Surrogate-model predictions

formula & symmetry & system & functional & remark & result \\
\hline
ferroelectric orthorhombic HfO₂ & - & Y–Be defect pair (Y_Hf–Be_Hf) & surrogate DFT-HSE06 & shallow levels aren't counted & (+/0) defect level above the top of the valence band 0.77 eV \\
3C-SiC & F-43m & H–Pt defect pair (Hᵢ–Pt_Si) & surrogate DFT-HSE06 & - & association energy for (Pt_Si-Hᵢ)⁰ from Pt_Si⁻ + Hᵢ⁺ (energy cost of separating the pair) 1.67 eV \\